Machine-learning estimates, not calculations

A nearest-neighbor pair of Y at a C site and Mn in place of one C atom in 4H-SiC was studied in ML-predicted HSE06 (remark: shallow levels aren't counted), where its (0/-1) level measured from the valence band maximum equals 2.36 eV.